Surrogate-model predictions

| compound | method | remark | result |
|---|---|---|---|
| InS(100) [Pnnm]/Si3Ge(110) [P-4m2] [diamond structure (100)] interface | ML-predicted r2SCAN+rVV10 | - | work of separation (WoS) 0.94 J/m² |
| AuZn(100) [Pm-3m]/Fe3Al(100) [Fm-3m] interface | ML-predicted r2SCAN+rVV10 | - | work of separation (WoS) 3.25 J/m² |
| P63/mmc Ti2GaC(0001) on Fm-3m CdO(100) | ML-predicted r2SCAN+rVV10 | this method failed a lab check: work of separation | work of separation (WoS) 5.2 J/m² |
| Cu(100) [Fm-3m]/KMgH3(100) [Pm-3m] interface | ML-predicted r2SCAN+rVV10 | this method failed a lab check: work of separation | work of separation (WoS) 0.69 J/m² |
| Cu2ZnGeS4(110) [I-42m]/Cs2PbCl6(110) [Fm-3m] interface | ML-predicted r2SCAN+rVV10 | - | work of separation (WoS) 0.26 J/m² |
| P6/mmm YCu5(10-10) on R-3m Tl2O(0001) | ML-predicted r2SCAN+rVV10 | this method failed a lab check: work of separation | work of separation (WoS) 1.12 J/m² |
| MgAg(111) [Pm-3m]/NaF(100) [Fm-3m] interface | ML-predicted r2SCAN+rVV10 | this method failed a lab check: work of separation | work of separation (WoS) 0.53 J/m² |
| HfGe2(010) [Cmcm]/ZnCr2O4(100) [Fd-3m] interface | ML-predicted r2SCAN+rVV10 | this method failed a lab check: work of separation | work of separation (WoS) 2.82 J/m² |
| Fm-3m Ca(111) on P4/nmm NdOCl(001) | ML-predicted r2SCAN+rVV10 | this method failed a lab check: work of separation | work of separation (WoS) 0.56 J/m² |
| In(101)/MgTiO3(0001) (ilmenite type) | ML-predicted r2SCAN+rVV10 | this method failed a lab check: a work of adhesion's change between two substrates | interfacial cleavage energy 0.58 J/m² |
| Nb2B3(010) [Cmcm]/CuBSe2(101) [I-42d] interface | ML-predicted r2SCAN+rVV10 | this method failed a lab check: work of separation | work of separation (WoS) 2.81 J/m² |
| LaZn5(10-10) [P6/mmm]/CaHBr(001) [P4/nmm] interface | ML-predicted r2SCAN+rVV10 | this method failed a lab check: work of separation | work of separation (WoS) 0.37 J/m² |
| MgSe(100) [Fm-3m]/CaMg2As2(0001) [P-3m1] interface | ML-predicted r2SCAN+rVV10 | - | work of separation (WoS) 0.67 J/m² |
| PtCoO2(0001) [R-3m]/ZnO(10-10) [P63mc] interface | ML-predicted r2SCAN+rVV10 | this method failed a lab check: work of separation | work of separation (WoS) 2.78 J/m² |
| Pm-3m TmTl(111) on P63/mmc CaIn2P2(0001) | ML-predicted r2SCAN+rVV10 | this method failed a lab check: work of separation | work of separation (WoS) 1.91 J/m² |
| Pnma SrTa2O6(100) on C2/c BiO2(100) | ML-predicted r2SCAN+rVV10 | - | work of separation (WoS) 0.83 J/m² |
| Co(0001)/OsO2(101) (rutile type) | ML-predicted r2SCAN+rVV10 | this method has passed no lab check, and failed one on pairs that react | interfacial cleavage energy 2.96 J/m² |
| LaTe(100) [Fm-3m]/Pd4S(001) [P-421c] interface | ML-predicted r2SCAN+rVV10 | - | work of separation (WoS) 2.73 J/m² |
| SrMg2As2(10-11) [P-3m1]/BeO2H2(101) [P212121] interface | ML-predicted r2SCAN+rVV10 | - | work of separation (WoS) 0.5 J/m² |
| TaGe2(10-10) [P6222]/GeTe(11-20) [R3m] interface | ML-predicted r2SCAN+rVV10 | this method failed a lab check: work of separation | work of separation (WoS) 1.66 J/m² |
| SnO(001) [P4/nmm]/Sr2Ta2O7(010) [Cmcm] interface | ML-predicted r2SCAN+rVV10 | - | work of separation (WoS) 0.34 J/m² |
| Ag(001)/Si3N4(0001) (α-silicon nitride structure) | ML-predicted r2SCAN+rVV10 | this method failed its lab check | interfacial cleavage energy 0.96 J/m² |
| Al(111) [Fm-3m]/Lu2Sn2O7(110) [Fd-3m] interface | ML-predicted r2SCAN+rVV10 | this method failed a lab check: work of separation | work of separation (WoS) 1.5 J/m² |
| PaAs(100) [Fm-3m]/Sb2Se3(100) [Pnma] interface | ML-predicted r2SCAN+rVV10 | this method failed a lab check: work of separation | work of separation (WoS) 0.83 J/m² |
| CuZn(110) on N-ended TaN(11−21) (ε-TaN structure) | ML-predicted r2SCAN+rVV10 | this method has passed no lab check, and failed one on pairs that react | interfacial cleavage energy 2.12 J/m² |
| MoB2(01-12) [R-3m]/Pt(111) [Fm-3m] interface | ML-predicted r2SCAN+rVV10 | - | work of separation (WoS) 4.24 J/m² |
| MgO(100) [Fm-3m]/FeSe2(101) [Pnnm] interface | ML-predicted r2SCAN+rVV10 | - | work of separation (WoS) 0.45 J/m² |
| YH2(110) [Fm-3m]/Ag(110) [Fm-3m] interface | ML-predicted r2SCAN+rVV10 | - | work of separation (WoS) 1.62 J/m² |
| P63/mmc Er(0001) on P42/mnm IrO2(110) | ML-predicted r2SCAN+rVV10 | - | work of separation (WoS) 5.91 J/m² |
| NbP(101) [I41md]/As2Te3(201) [C2/m] interface | ML-predicted r2SCAN+rVV10 | this method failed a lab check: work of separation | work of separation (WoS) 1.25 J/m² |
| TaSi2(0001) [P6422]/CaAgAs(10-10) [P-62m] interface | ML-predicted r2SCAN+rVV10 | this method failed a lab check: work of separation | work of separation (WoS) 2.13 J/m² |
| ThTe(110) [Pm-3m]/Mg3Nb6O11(11-20) [P-3m1] interface | ML-predicted r2SCAN+rVV10 | this method failed a lab check: work of separation | work of separation (WoS) 2.04 J/m² |